Surrogate-model predictions

CuAu-I ordered InGaAs2 (space group P-4m2), Na on Ga's site next to Si on In's site, an ordered alloy by ML-estimated HSE06 -> binding energy when E_F lies at mid-gap 0.76 eV
zinc-blende CdTe, nearest-neighbour pair of Mg at a site normally held by Cd and Nb at a site normally held by Cd by ML-HSE06 -> Fermi-level-dependent binding energy at the conduction band's bottom 0.01 eV
bulk hexagonal BN, Sc at a site normally held by B with a single Nb atom replacing B as its nearest neighbour by ML-predicted HSE06 -> binding energy of the pair in charge state +2 0.73 eV
bixbyite In2O3, single P atom replacing In paired with the Hf-on-In substitution at nearest-neighbour distance by ML-estimated HSE06 -> energy released by the reaction Hf_In(+1) + P_In(0) → Hf_In–P_In(+1) 0.37 eV
HfZrO4 (space group Pc), Al on Hf's site next to B on Zr's site, an ordered alloy by surrogate HSE06 -> binding energy, neutral complex from neutral partners 1.16 eV
wurtzite GaN, Cl interstitial immediately neighbouring substitutional Cd on the Ga site by ML-HSE06 -> binding energy of the complex formed via Cd_Ga(-1) + Cl_i(-1) → Cd_Ga–Cl_i(-2) -0.03 eV
θ-Al2O3, 1NN complex of an extra O atom between lattice sites with the V_Al defect by estimated HSE06 -> binding energy (positive if they attract) (Fermi level at the conduction band's bottom) -1.46 eV
zinc-blende SiGe, substitutional S on the Si site in the first coordination shell of a single B atom replacing Ge, an ordered alloy by ML-estimated HSE06 -> binding energy (positive if they attract) (Fermi level at the valence band's top) 0.62 eV
beta-Ga2O3 (space group C2/m), Be on Ga's site next to interstitial Ni by ML-estimated HSE06 -> defect-pair binding energy for Be_Ga(-1) + Ni_i(+2) → Be_Ga–Ni_i(+1) 1.75 eV
diamond cubic Si (space group Fd-3m), Be at an interstitial site directly beside the Se-on-Si substitution by ML-predicted HSE06 -> E_B (neutral) 0.87 eV
zinc-blende ZnSe, C on Zn's site next to interstitial H by surrogate HSE06 -> binding energy (positive if they attract) (C_Zn(+2) + H_i(+1) → C_Zn–H_i(+3)) 0.19 eV
2H-MoS2 (space group P63/mmc), Si_Mo-Si_Mo pair by ML-HSE06 -> binding energy (positive if they attract) (Fermi level at the valence band's top) 0.36 eV
β-Si3N4, S_N-Ta_Si pair by ML-HSE06 -> binding energy with the Fermi level at mid-gap -0.36 eV
diamond-cubic Ge, C_Ge-N_i complex by ML-HSE06 -> pair binding energy at total charge +1 0.94 eV
α-quartz SiO2 (space group P3221), nearest-neighbor pair of magnesium substituting for silicon and substitutional silver on the silicon sublattice by ML-predicted HSE06 -> complex binding energy for total charge 0 3.11 eV
HfO2 (space group Pca21), Ni_i interstitial beside a Sr atom occupying a Hf site by estimated HSE06 -> fixed-charge binding energy (q = -4) -0.02 eV
rutile TiO2, Li occupying one Ti site next to substitutional Nb on the Ti site by ML-predicted HSE06 -> complex binding energy for total charge +1 0.25 eV
zinc-blende AlAs, Mn occupying one Al site next to interstitial F by surrogate HSE06 -> binding energy (positive if they attract) (Mn_Al(0) + F_i(+1) → Mn_Al–F_i(+1)) 0.39 eV
diamond, single C interstitial with the Si-on-C substitution as its nearest neighbour by estimated HSE06 -> energy lowering upon pairing, Si_C(0) + C_i(-2) → Si_C–C_i(-2) 2.79 eV
4H-SiC (space group P63mc), nearest-neighbor pair of a Sn atom occupying a Si site and As substituting for C by ML-predicted HSE06 -> binding energy (positive if they attract) (Fermi level at mid-gap) -0.35 eV
rutile SnO2 (space group P42/mnm), Ca at a Sn site paired with Si in place of one O atom by surrogate HSE06 -> reaction energy gain for Ca_Sn(-2) + Si_O(+6) → Ca_Sn–Si_O(+4) 5.31 eV
fluorite CeO2, 1NN complex of N substituting for O with Li occupying one Ce site by ML-predicted HSE06 -> neutral-state association energy 3.66 eV
α-CaF2, substitutional lithium on the calcium sublattice paired with magnesium on the calcium site by ML-predicted HSE06 -> binding energy for Li_Ca(-1) + Mg_Ca(0) → Li_Ca–Mg_Ca(-1) 0.17 eV
monoclinic ZrO2 (space group P21/c), S occupying one O site paired with substitutional Zn on the Zr site at nearest-neighbour distance by ML-estimated HSE06 -> binding energy for S_O(+2) + Zn_Zr(-2) → S_O–Zn_Zr(0) 2.23 eV